Machine-learning estimates, not calculations

trigonal BaSb₂O₆(112̄0)/orthorhombic BaSiO₃(001) | ML-r2SCAN+rVV10 | work of separation W_sep: 0.78 J m⁻²
cubic InAs(111)A/cubic InP(111)B | ML-r2SCAN+rVV10 | work of separation W_sep: 2.19 J m⁻²
orthorhombic InBr(010)/tetragonal BaTiO₃(100) | ML-r2SCAN+rVV10 | work of separation W_sep: 0.63 J m⁻²
hexagonal Ti₂AlN(0001)/tetragonal V₃B₂(110) | ML-r2SCAN+rVV10 | work of separation W_sep: 5.61 J m⁻²
monoclinic BiVO₄(010)/cubic K₃OI(100) | ML-r2SCAN+rVV10 | work of separation W_sep: 1.62 J m⁻²
tetragonal Mo₃B₂(100)/tetragonal OsAl₂(001) | ML-r2SCAN+rVV10 (remark: this method failed a lab check: work of separation) | work of separation W_sep: 4.38 J m⁻²
cubic TiN(100)/cubic SrHg(100) | ML-r2SCAN+rVV10 | work of separation W_sep: 1.06 J m⁻²
orthorhombic SrNbO₃(010)/cubic IrP₃(100) | ML-r2SCAN+rVV10 (remark: this method failed a lab check: work of separation) | work of separation W_sep: 1.93 J m⁻²
tetragonal CoSn₂(100)/cubic ZnSe(110) | ML-r2SCAN+rVV10 (remark: this method failed a lab check: work of separation) | work of separation W_sep: 0.51 J m⁻²
hexagonal FeSn(0001)/trigonal ZrTe₂(0001) | ML-r2SCAN+rVV10 | work of separation W_sep: 0.75 J m⁻²
hexagonal WC(112̄0)/cubic PrH₂(111) | ML-r2SCAN+rVV10 | work of separation W_sep: 2.66 J m⁻²
cubic Ir(100)/orthorhombic SrSnO₃(010) | ML-r2SCAN+rVV10 (remark: this method failed a lab check: work of separation) | work of separation W_sep: 2.3 J m⁻²
tetragonal WO₃(001)/cubic La₂Sn₂O₇(100) | ML-r2SCAN+rVV10 | work of separation W_sep: 1.19 J m⁻²
cubic ThN(111)/trigonal Sc₂C(011̄1) | ML-r2SCAN+rVV10 | work of separation W_sep: 2.24 J m⁻²
cubic PaIr₃(100)/tetragonal La₂O₂Te(102) | ML-r2SCAN+rVV10 (remark: this method failed a lab check: work of separation) | work of separation W_sep: 1.63 J m⁻²
rhombohedral GeTe(112̄0)/orthorhombic Y₃TaO₇(100) | ML-r2SCAN+rVV10 | work of separation W_sep: 0.73 J m⁻²
orthorhombic Cu₃Al(001)/monoclinic CuAl(101̄) | ML-r2SCAN+rVV10 | work of separation W_sep: 3.38 J m⁻²
tetragonal CuAlS₂(101)/monoclinic In₂Ge₂O₇(010) | ML-r2SCAN+rVV10 | work of separation W_sep: 0.93 J m⁻²
tetragonal Nb₅Se₄(110)/cubic La(111) | ML-r2SCAN+rVV10 | work of separation W_sep: 1.91 J m⁻²
cubic NaI(100)/orthorhombic Ag₂BaSnS₄(001) | ML-r2SCAN+rVV10 | work of separation W_sep: 0.25 J m⁻²
cubic Fe₃Al(110)/orthorhombic BaTiO₃(010) | ML-r2SCAN+rVV10 (remark: this method failed a lab check: work of separation) | work of separation W_sep: 1.8 J m⁻²
cubic Na(110)/tetragonal NbP(101) | ML-r2SCAN+rVV10 | work of separation W_sep: 1.71 J m⁻²
Pm-3m NdCd(100) on Fd-3m HfMo2(100) | ML-r2SCAN+rVV10 | work of separation W_sep: 3.69 J m⁻²
rhombohedral LaCuO₃(011̄2)/tetragonal CaZnF₄(001) | ML-r2SCAN+rVV10 (remark: this method failed a lab check: work of separation) | work of separation W_sep: 1.36 J m⁻²